Zr3NiCu2Mg3 [P-62m, #189]
functional: ML-DFT-r2SCAN
longitudinal sound velocity: 5.17 km/s

Sr2YPt7P3 [I-4m2]
functional: ML-DFT-r2SCAN
longitudinal sound velocity: 4.22 km/s

Mo3Zr2Ni2 [C2/m]
functional: ML-DFT-r2SCAN
longitudinal sound velocity: 5.63 km/s

Ba2AuAl6 [P-3m1]
functional: ML-DFT-r2SCAN
longitudinal sound velocity: 4.27 km/s

Cs7Ac7Ge2Se19 [R-3m, #166]
functional: ML-r²SCAN+rVV10
longitudinal sound velocity: 3.00 km/s

NaMn(CN)3 [P21/c, #14]
functional: ML-DFT-r2SCAN
longitudinal sound velocity: 4.85 km/s

OsZrO4 [P1]
functional: ML-DFT-r2SCAN
longitudinal sound velocity: 6.42 km/s

Sr4Mg2Ga3Ag17S6 [P-1, #2]
functional: ML-DFT-r2SCAN
longitudinal sound velocity: 3.71 km/s

PdS [P42/mbc, #135]
functional: ML-DFT-r2SCAN
longitudinal sound velocity: 5.03 km/s

Y2FeBe2 [Immm]
functional: ML-DFT-r2SCAN
longitudinal sound velocity: 4.92 km/s

C12H12NO2P [P21]
functional: ML-r²SCAN+rVV10
longitudinal sound velocity: 3.64 km/s

Sc2SiNi5Ge3 [C2/m, #12]
functional: ML-DFT-r2SCAN
longitudinal sound velocity: 5.88 km/s

Mg14Zr19Sb7Se3 [Pnma, #62]
functional: ML-DFT-r2SCAN
longitudinal sound velocity: 5.12 km/s

SnGe2Pd4PtRh4 [P4mm, #99]
functional: ML-DFT-r2SCAN
longitudinal sound velocity: 4.83 km/s

Zr3Sn4In2 [C2/m, #12]
functional: ML-DFT-r2SCAN
longitudinal sound velocity: 4.34 km/s

SrSe2 [I4/mcm]
functional: ML-r²SCAN+rVV10
longitudinal sound velocity: 4.14 km/s